# A fitted model's guesses for known or invented materials

According to ML-r²SCAN, Ca2MgAg [P4/mmm] has an estimated band gap of 0.0 eV.
At the ML-r²SCAN level, HfMnRh2B2 [#191] shows an estimated band gap of 0.0 eV.
According to ML-r2SCAN+rVV10, BaPa2N4 [#227] has an estimated band gap of 2.1 eV.
According to ML-r2SCAN+rVV10, ZnSnHg4Te2Se4 [#129] has an estimated band gap of 0.0 eV.
At the ML-r²SCAN level, YRuGe [Pnma] shows an estimated band gap of 0.0 eV.
According to ML-r²SCAN, In6S7 [#11] has an estimated band gap of 0.5 eV.
According to ML-r²SCAN, Ca2TiWO6 [#14] has an estimated band gap of 0.0 eV.
According to ML-r²SCAN, Co2Ir3Pt2 [#139] has an estimated band gap of 0.0 eV.
According to ML-r2SCAN+U, ZnP2O6 [#15] has an estimated band gap of 5.8 eV.
According to ML-r²SCAN, Ti2NiIrPt6 [#139] has an estimated band gap of 0.0 eV.
According to ML-r²SCAN, RbYTe2 [#194] has an estimated band gap of 1.8 eV.
According to ML-r²SCAN, CaAl6Sn4 [P-6m2] has an estimated band gap of 0.0 eV.
According to ML-r²SCAN, Ba4P25S40 [#10] has an estimated band gap of 0.0 eV.
At the ML-r2SCAN+U level, Al3Co5W3O20 [#13] shows an estimated band gap of 1.0 eV.
According to ML-r²SCAN, Rb2ThZr6V2ZnO21 [#109] has an estimated band gap of 2.4 eV.
At the ML-r2SCAN+rVV10 level, CsHBrCl [#13] shows an estimated band gap of 5.4 eV.